Machine-learning estimates, not calculations

With ML-HSE06, we obtain for S on O's site next to interstitial Fe in rutile TiO2 (remark: shallow levels aren't counted) an energy of the +1/0 transition below the conduction band bottom of 0.23 eV.

Calculations on a nearest-neighbor pair of F on the As site and As replacing a Ga atom in zinc-blende GaAs in F-43m with ML-estimated HSE06 (remark: shallow levels aren't counted) yield a charge transition level (+2/0) below the conduction band minimum of 0.81 eV.

Calculations on N on C's site next to interstitial Co in 4H-SiC with surrogate HSE06 (remark: shallow levels aren't counted) yield a depth of the +2/+1 level below the CBM of 1.37 eV.

With ML-predicted HSE06, we obtain for the Cu interstitial as a nearest neighbour of a single Hf vacancy in monoclinic HfO2 in P21/c (remark: shallow levels aren't counted) a depth of the -2/-3 level below the CBM of 2.1 eV.

With estimated HSE06, we obtain for I on O's site next to interstitial Cl in β-Ga2O3 (remark: shallow levels aren't counted) a distance of the +1/0 level below the conduction band of 1.1 eV.

Calculations on Fe occupying one Zr site adjacent to one Al atom in place of a host Zr atom in HfZrO4 in Pc (an ordered alloy) with ML-HSE06 (remark: shallow levels aren't counted) yield a transition level below conduction band (+1/0) of 4.73 eV.

Calculations on an arsenic atom occupying an oxygen site next to a Cu_i interstitial in rhombohedral LaAlO3 with ML-estimated HSE06 (remark: shallow levels aren't counted) yield a +4/+3 level below the conduction band minimum of 4.01 eV.

Calculations on a complex of Hf substituting for Ga and a S atom occupying an As site in CuAu-I ordered InGaAs2 (an ordered alloy) with ML-HSE06 (remark: shallow levels aren't counted) yield a CBM-referenced depth of ε(+2/0) of 0.14 eV.

Calculations on the Mn_Al-Cr_i pair in zinc-blende AlAs in F-43m with estimated HSE06 (remark: shallow levels aren't counted) yield a CBM-referenced depth of ε(+2/+1) of 2.01 eV.

With ML-HSE06, we obtain for a single La atom replacing In adjacent to Cd on the In sublattice in zinc-blende InP (remark: shallow levels aren't counted) a transition level below conduction band (0/-1) of 1.23 eV.

With ML-estimated HSE06, we obtain for the nearest-neighbour configuration of an interstitial C atom and the S_N substitutional defect in wurtzite AlN in P63mc (remark: shallow levels aren't counted) a transition level below conduction band (+1/0) of 2.74 eV.

Calculations on As on O's site next to La on Zr's site in monoclinic ZrO2 with ML-estimated HSE06 (remark: shallow levels aren't counted) yield a +4/+2 transition level relative to the CBM (downward) of 3.2 eV.

With ML-predicted HSE06, we obtain for substitutional Zr on the In sublattice beside an Ag atom occupying an In site in InGaZnO4 in P2/m (an ordered alloy) (remark: shallow levels aren't counted) a depth of the 0/-1 level below the CBM of 1.9 eV.

Calculations on a nearest-neighbor pair of P at an O site and B replacing a Si atom in α-quartz SiO2 with surrogate HSE06 (remark: shallow levels aren't counted) yield a depth of the +1/0 level below the CBM of 4.99 eV.

With ML-predicted HSE06, we obtain for the Ca_F-W_Ca complex in CaF2 in Fm-3m (remark: shallow levels aren't counted) a transition level below conduction band (+2/+1) of 4.25 eV.

With ML-estimated HSE06, we obtain for the Li-on-B substitution immediately neighbouring Nb occupying one B site in h-BN in P63/mmc (remark: shallow levels aren't counted) a E_C − ε(+1/0) of 4.15 eV.

With ML-HSE06, we obtain for the first-neighbour pair formed by Ta at a site normally held by W and La occupying one W site in bulk 2H-WSe2 (remark: shallow levels aren't counted) a transition level below conduction band (-1/-2) of 0.56 eV.

Calculations on Ti occupying one Al site and W occupying one Al site on neighbouring sites in theta-Al2O3 in C2/m with ML-predicted HSE06 (remark: shallow levels aren't counted) yield a depth of the 0/-1 level below the CBM of 1.02 eV.

Calculations on the O_Si-Se_Si pair in diamond cubic Si with ML-HSE06 (remark: shallow levels aren't counted) yield a depth of the +2/+1 level below the CBM of 0.74 eV.